{"compound": "amorphous As61S33O6", "method": "ML-r2SCAN+D3", "remark": "a learned potential made the glass", "predicted gap without tail states [eV]": 1.69}
{"compound": "amorphous Ge22Si78", "method": "ML-DFT-HSE06", "remark": "a learned potential made the glass", "predicted gap without tail states [eV]": 1.99}
{"compound": "a-Ge0.69Mg0.31O1.69", "method": "ML-DFT-r2SCAN", "remark": "a learned potential made the glass", "predicted gap with tail states [eV]": 3.46}
{"compound": "amorphous tantalum silicon aluminum oxynitride (Ta0.44Si0.43Al0.13O1.263N0.594)", "method": "ML-DFT-r2SCAN", "remark": "a learned potential made the glass", "predicted gap with tail states [eV]": 2.51}
{"compound": "a-Ga0.71S0.29", "method": "ML-r2SCAN+D3", "remark": "a learned potential made the glass", "predicted gap without tail states [eV]": 1.76}
{"compound": "amorphous silicon tantalum oxynitride (Si0.86Ta0.14O1.19N0.586)", "method": "ML-DFT-HSE06", "remark": "a learned potential made the glass", "predicted gap with tail states [eV]": 3.39}
{"compound": "amorphous Sb80Y20 oxynitride with 29% N", "method": "ML-DFT-r2SCAN", "remark": "a learned potential made the glass", "predicted gap with tail states [eV]": 2.16}
{"compound": "a-Si0.65Sr0.3Ti0.05O1.7", "method": "ML-DFT-r2SCAN", "remark": "a learned potential made the glass", "predicted gap with tail states [eV]": 3.51}
{"compound": "amorphous As30Si21S49", "method": "ML-r2SCAN+D3", "remark": "a learned potential made the glass", "predicted gap without tail states [eV]": 2.24}
{"compound": "a-Se0.54Si0.35S0.11", "method": "ML-r2SCAN+D3", "remark": "a learned potential made the glass", "predicted gap without tail states [eV]": 2.44}
{"compound": "a-S0.63Sb0.27Si0.1", "method": "ML-r2SCAN+D3", "remark": "a learned potential made the glass", "predicted gap without tail states [eV]": 2.09}
{"compound": "amorphous silicon magnesium oxynitride (Si0.73Mg0.27O0.976N0.503)", "method": "ML-DFT-r2SCAN", "remark": "a learned potential made the glass", "predicted gap with tail states [eV]": 3.44}